Predictions of a model fitted to DFT for real and hypothetical materials

compound & symmetry & system & method & surface energy per unit area [J m-2] \\
\hline
Hf$_{2}$Si & P$\bar{6}$2m & (11$\bar{2}$0) surface & ML-r2SCAN & 2.30 \\
SmMn$_{13}$Fe$_{3}$Si$_{2}$Au$_{2}$ & P$\bar{1}$ & (01$\bar{2}$) surface & ML-r2SCAN & 1.66 \\
Ba$_{9}$Sr$_{7}$Ca$_{14}$Pd$_{8}$Rh & C2/m & (100) surface & ML-r2SCAN & 0.37 \\
Sr$_{6}$PN$_{2}$Cl$_{3}$ & C2/m & (010) surface & ML-r²SCAN+rVV10 & 0.71 \\
Sn3Ta2O6 & P63/mcm & (10-10) surface & ML-r²SCAN+rVV10 & 0.76 \\
CaMgCl$_{4}$ & P2/m & (10$\bar{1}$) surface & ML-r²SCAN+rVV10 & 0.27 \\
Ti$_{6}$AuIn & Pm$\bar{3}$ & (312) surface & ML-PBEsol & 2.21 \\
GeSi$_{2}$Br$_{2}$ & P$\bar{3}$m1 & (0001) surface & ML-r²SCAN+D4 & 0.08 \\